Estimates from a network trained on simulations for real and hypothetical materials

With ML-RPBE, we obtain for the tetragonal FeCoPt₆(112) surface [P4/mmm, #123] a DFT (RPBE) adsorption energy for O* of 0.87 eV. Calculations on ScB₂(0001) on an InP(111)A substrate, lattice match 2 with ML-r2SCAN+rVV10 with HSE06 band edges (remark: this method failed a lab check) yield an n-type Schottky barrier height of 0.40 eV. Calculations on the point defect Hᵢ in cubic lanthanum gallium garnet [Ia3̄d, #230] with an ML model of the study of a defect (r2SCAN, against HSE06's band edges) (remark: further charges may be stable) yield a formation energy of the defect with the Fermi level at mid-gap, under growth conditions that favour it of 0.38 eV. With ML-HSE06+SOC, we obtain for the junction between In₀.₆₂₅Al₀.₀₆₂₅Ga₀.₃₁₂₅As and InₓGa₁₋ₓAs (x = 0.6875), (001) orientation, at the in-plane lattice constant of InP (remark: this method failed a lab check) a barrier height for electrons going from In₀.₆₂₅Al₀.₀₆₂₅Ga₀.₃₁₂₅As to In₀.₆₈₇₅Ga₀.₃₁₂₅As of -0.10 eV.